Surrogate-model predictions

monoclinic HfO4Zr (Pc), (La_Zr–Li_i) defect complex, alloy in an ordered configuration
functional: ML-predicted DFT-HSE06
remark: shallow levels aren't counted
trap level Et − Ev (+1/+2): 0.46 eV

theta-Al2O3, (Na_Al–P_Al) defect complex
functional: ML-predicted DFT-HSE06
remark: shallow levels aren't counted
trap level Et − Ev (−2/0): 5.32 eV

sinoite (N2OSi2), (Ca_Si–Cu_i) defect complex
functional: ML-DFT-HSE06
remark: shallow levels aren't counted
trap level Et − Ev (+1/+2): 0.23 eV

monoclinic ZrO2 (P21/c), Ca on Zr's site next to Mo on Zr's site
functional: ML-predicted DFT-HSE06
remark: shallow levels aren't counted
trap level Et − Ev (0/+2): 0.87 eV

cubic Sc2O3 (Ia-3), interstitial Cu next to interstitial K
functional: ML-estimated DFT-HSE06
remark: shallow levels aren't counted
trap level Et − Ev (+3/+4): 0.25 eV

monoclinic HfO2, (Sr_Hf–Fe_i) defect complex
functional: estimated DFT-HSE06
remark: shallow levels aren't counted
trap level Et − Ev (−1/0): 2.87 eV

rutile GeO2 (P4_2/mnm), (C_O–Li_i) defect complex
functional: ML-estimated DFT-HSE06
remark: shallow levels aren't counted
trap level Et − Ev (+5/+7): 0.47 eV

h-BN, (Al_B–Ba_B) defect complex
functional: estimated DFT-HSE06
remark: shallow levels aren't counted
trap level Et − Ev (−1/0): 2.63 eV

wurtzite BeO (P63mc), Zr on Be's site next to a vacancy of Be
functional: ML-estimated DFT-HSE06
remark: shallow levels aren't counted
trap level Et − Ev (0/+1): 1.42 eV

tetragonal rutile O2Sn, (N_O–F_i) defect complex
functional: ML-DFT-HSE06
remark: shallow levels aren't counted
trap level Et − Ev (+2/+4): 0.88 eV

hexagonal La2O3 (P-3m1), (As_La–Re_La) defect complex
functional: ML-estimated DFT-HSE06
remark: shallow levels aren't counted
trap level Et − Ev (−2/−1): 3.87 eV

zinc blende InP, (N_P–Na_In) defect complex
functional: estimated DFT-HSE06
remark: shallow levels aren't counted
trap level Et − Ev (−1/0): 0.23 eV

zinc-blende GaAs (F-43m), Si on As's site next to interstitial Cl
functional: ML-estimated DFT-HSE06
remark: shallow levels aren't counted
trap level Et − Ev (−2/0): 1.17 eV

wurtzite ZnO (P63mc), Ag on Zn's site next to Se on O's site
functional: ML-predicted DFT-HSE06
remark: shallow levels aren't counted
trap level Et − Ev (0/+1): 0.76 eV

4H-CSi, (Ti_Si–Ti_Si) defect complex
functional: ML-estimated DFT-HSE06
remark: shallow levels aren't counted
trap level Et − Ev (−1/0): 2.85 eV

B1 MgO, (C_Mg–Hf_Mg) defect complex
functional: estimated DFT-HSE06
remark: shallow levels aren't counted
trap level Et − Ev (+1/+2): 4.55 eV

beta-Ga2O3 (C2/m), (N_O–Co_i) defect complex
functional: surrogate DFT-HSE06
remark: shallow levels aren't counted
trap level Et − Ev (+3/+4): 0.51 eV

wurtzite AlN (P63mc), C on Al's site next to interstitial H
functional: surrogate DFT-HSE06
remark: shallow levels aren't counted
trap level Et − Ev (0/+2): 2.35 eV

zircon (O4SiZr), (C_Si–In_Si) defect complex
functional: surrogate DFT-HSE06
remark: shallow levels aren't counted
trap level Et − Ev (0/+1): 0.48 eV

diamond cubic Si (Fd-3m), (Cu_i–F_i) defect complex
functional: ML-DFT-HSE06
remark: shallow levels aren't counted
trap level Et − Ev (0/+2): 0.27 eV

wurtzite GaN, (La_Ga–C_i) defect complex
functional: ML-estimated DFT-HSE06
remark: shallow levels aren't counted
trap level Et − Ev (−1/0): 2.88 eV

beta-N4Si3, (Mn_Si–P_Si) defect complex
functional: surrogate DFT-HSE06
remark: shallow levels aren't counted
trap level Et − Ev (+1/+2): 0.52 eV

zinc blende GeSi, (O_Si–H_i) defect complex, alloy in an ordered configuration
functional: estimated DFT-HSE06
remark: shallow levels aren't counted
trap level Et − Ev (0/+1): 0.7 eV

rhombohedral perovskite AlLaO3, (Ge_Al–La_Al) defect complex
functional: estimated DFT-HSE06
remark: shallow levels aren't counted
trap level Et − Ev (−1/0): 5.3 eV